Surrogate-model predictions

Compound & Theory & Remark & Result \\
\hline
Ag (111) on a WO₂ (111) substrate & ML-predicted r2SCAN+rVV10 & this method has passed no lab check, and failed one on pairs that react & ideal work of separation (W_sep) 1.21 J/m^2 \\
film of I4/mcm BaTe₂ (100) on Fdd2 Sr₃As₄ (010) & ML-predicted r2SCAN+rVV10 & - & separation work 0.75 J/m^2 \\
film of Im3̄m Nb (110) on Pa3̄ CuS₂ (100) & ML-predicted r2SCAN+rVV10 & - & separation work 4.41 J/m^2 \\
CuAu(101) on NbO(110) (niobium monoxide structure) & ML-predicted r2SCAN+rVV10 & this method has passed no lab check, and failed one on pairs that react & ideal work of separation (W_sep) 2.47 J/m^2 \\
film of P6₃/mmc AuSn (0001) on Cmcm ScGe (001) & ML-predicted r2SCAN+rVV10 & - & separation work 2.14 J/m^2 \\
film of Fm3̄m Rb₂S (110) on P6₃/mmc YSF (101̄0) & ML-predicted r2SCAN+rVV10 & - & separation work 0.7 J/m^2 \\
film of Fm3̄m ScB₁₂ (110) on I4/mmm Sr₂ZnN₂ (001) & ML-predicted r2SCAN+rVV10 & this method failed a lab check: work of separation & separation work 1.81 J/m^2 \\
film of P4/mbm Ta₃B₂ (100) on Pm3̄m Ca₃SnO (110) & ML-predicted r2SCAN+rVV10 & this method failed a lab check: work of separation & separation work 1.85 J/m^2 \\
Pm-3m ZrRh3(110) on P-4m2 Si3Ge(110) [diamond structure (100)] & ML-predicted r2SCAN+rVV10 & this method failed a lab check: work of separation & separation work 4.36 J/m^2 \\
film of P6₃/mmc ZrNi₃ (0001) on P3̄m1 Ge₂As₂Te₅ (0001) & ML-predicted r2SCAN+rVV10 & this method failed a lab check: work of separation & separation work 1.89 J/m^2 \\
film of P6₃/mmc SrAgP (101̄2) on Fm3̄m BaF₂ (111) & ML-predicted r2SCAN+rVV10 & - & separation work 0.71 J/m^2 \\
film of I4/mmm Pt₂Si (112) on Fm3̄m PbS (100) & ML-predicted r2SCAN+rVV10 & this method failed a lab check: work of separation & separation work 1.07 J/m^2 \\
P63/mmc InSe(0001) on Pnma SrZnO2(001) & ML-predicted r2SCAN+rVV10 & - & separation work 0.45 J/m^2 \\
film of Pm3̄m MgAg (100) on Fm3̄m ErAs (100) & ML-predicted r2SCAN+rVV10 & - & separation work 1.31 J/m^2 \\
Cmcm TiSi2(021) on Fm-3m Co2FeAl(111) & ML-predicted r2SCAN+rVV10 & - & separation work 4.61 J/m^2 \\
Fm-3m Pd(111) on Pm-3m SrMg(111) & ML-predicted r2SCAN+rVV10 & - & separation work 3.32 J/m^2 \\
RuAl (110) on a B-terminated MgB₂ (0001) substrate & ML-predicted r2SCAN+rVV10 & this method has passed no lab check, and failed one on pairs that react & ideal work of separation (W_sep) 5.13 J/m^2 \\
P-4m2 Si3Ge(110) [diamond structure (100)] on Fd-3m MgSc2S4(100) & ML-predicted r2SCAN+rVV10 & - & separation work 1.47 J/m^2 \\
film of Pm3̄m TbHg (100) on Pm3̄m PdCu₃ (111) & ML-predicted r2SCAN+rVV10 & - & separation work 3.06 J/m^2 \\
film of Fm3̄m HfB₁₂ (111) on P6₃/mmc Os (101̄0) & ML-predicted r2SCAN+rVV10 & - & separation work 5.96 J/m^2 \\
film of C2/c Ta₆S (001) on R3̄m GaGeTe (0001) & ML-predicted r2SCAN+rVV10 & this method failed a lab check: work of separation & separation work 1.95 J/m^2 \\
film of Fm3̄m Al (100) on C2/m MgMoO₄ (110) & ML-predicted r2SCAN+rVV10 & this method failed a lab check: work of separation & separation work 0.36 J/m^2 \\
film of R3̄c PrAlO₃ (101̄4) on Fd3̄m Si (110) & ML-predicted r2SCAN+rVV10 & - & separation work 1.67 J/m^2 \\
film of P6₃/mcm Hf₅Si₃ (0001) on Pm3̄m ZrIr₃ (100) & ML-predicted r2SCAN+rVV10 & - & separation work 5.32 J/m^2 \\